Approximate values from a learned model for materials that may not exist (not simulated directly)

ML-DFT-r2SCAN gives Sn2Be2As3P (#5) (remark: without LO-TO splitting) a top zone-centre optical mode of 558 cm^-1.

ML-DFT-r2SCAN gives the IrNi4Ca(110) surface (#65) a vacuum work function of 3.22 eV.

ML-r2SCAN with HSE06 band edges gives W5Si3 on GaAs(001) (remark: this method failed a lab check) a φ_Bn of 0.67 eV.

ML-r2SCAN+rVV10 predicts that amorphous Sb26As40Te27Se7 (remark: a learned potential made the glass) has a formation energy of 0.06 eV atom⁻¹.